Estimates from a network trained on simulations for real and hypothetical materials (not calculations).

formula  functional  remark  unrelaxed Wad [J m⁻²]
a-Al₂O₃–crystalline Re₃W interface  ML-DFT (r2SCAN)  a learned potential made the glass  2.1